Values estimated by a neural network for known or invented materials

With ML-r2SCAN with HSE06 band edges, we obtain for P vacancy in MgGeP2 in I-42d (remark: further charges may be stable) a transition level above valence band (+1/0) of 0.68 eV.
With ML-HSE06, we obtain for triclinic Ba₃Li₅Gd₃Nb₄Zn₃O₂₃ in P1 an electronic permittivity of 4.11.
Calculations on In0.1875Al0.8125N/In0.375Ga0.625N on AlN(0001) with ML-HSE06 + spin-orbit coupling (remark: this method failed a lab check) yield an electron barrier from the first layer into the second of -1.19 eV.
Calculations on the LaB₆(111)/CuInS₂(110) interface with ML-r2SCAN+rVV10 (remark: this method failed a lab check) yield a work of separation of 0.86 J/m².
With ML-r2SCAN, we obtain for tetragonal Ba₄CuSn₄Ge₃ in I4̄m2 a shear modulus of 23.2 GPa.
With ML-r2SCAN, we obtain for rhombohedral LaIBr in R3m a mean lattice thermal conductivity with one isotope of each element at 300 K by the Boltzmann equation in r2SCAN of 3.5 W/(m K).
Calculations on Zr₃Fe on top of Al₂O₃ with ML-r2SCAN (remark: a learned potential made the glass; this method failed a lab check) yield an effective work function of 3.64 eV.
Calculations on V_Cd in monoclinic Cu₂CdSnTe₂S₂ in C2 (at the chemical potential limit most favorable to the defect) with ML-r2SCAN with HSE06 band edges (remark: further charges may be stable) yield a formation energy with Fermi level in mid gap of 1.04 eV.